Surrogate-model predictions

Q: What does ML-predicted HSE06 give for an extra Cl atom between lattice sites adjacent to Be at an interstitial site in cubic ZnS?
A: The complex binding energy with E_F at the valence band's top is -0.49 eV.